Estimates for ideal, clean interfaces

Compound & Method & Remark & Work of separation [J/m²] \\
\hline
P-4m2 AlInAs2(100) [zincblende (110)] on Fm-3m GeTe(100) & surrogate r2SCAN+rVV10 & - & 0.6 \\
yttrium dodecaboride (110)/AlInAs2(100) [zincblende (110)] interface & surrogate r2SCAN+rVV10 & this method failed a lab check: work of separation & 1.9 \\
Cu(001) on VC(110) (rock salt structure) & surrogate r2SCAN+rVV10 & this method has passed no lab check, and failed one on pairs that react & 3.8 \\
Fm-3m TaC(100) on Pa-3 MgSe2(110) & surrogate r2SCAN+rVV10 & this method failed a lab check: work of separation & 0.9 \\
tantalum nitride (10-11) (P-62m)/niobium arsenide (103) interface & surrogate r2SCAN+rVV10 & - & 2.1 \\
silver(111)/titanium digermanide (111) interface & surrogate r2SCAN+rVV10 & - & 1.5 \\
copper diselenide (101)/NbIr(110) interface & surrogate r2SCAN+rVV10 & - & 3.7 \\
PtAl(110)/beryllium(0001) interface & surrogate r2SCAN+rVV10 & - & 3.1 \\
P6/mmm ThNi2(10-10) on P21/c SrNb2O6(011) & surrogate r2SCAN+rVV10 & this method failed a lab check: work of separation & 1.6 \\
nickel monoboride (010)/Ni3Sn4(001) interface & surrogate r2SCAN+rVV10 & - & 2.7 \\
lithium(110)/rhodium silicide (110) interface & surrogate r2SCAN+rVV10 & - & 2.4 \\
I4/mcm Ta5Si3(110) on P63/mmc Pt2B(0001) & surrogate r2SCAN+rVV10 & - & 4.9 \\